Values estimated by a neural network for real and hypothetical materials.

When SiSb (No. 12) (at T = 300 K) is calculated with ML-r²SCAN+rVV10, the isotopically pure lattice thermal conductivity is 13 W/(m K). We ran ML-DFT (r2SCAN) on Mg2Be5B7C5N5 (No. 147) (at T = 300 K) and found that its isotopically pure lattice thermal conductivity is 49 W/(m K).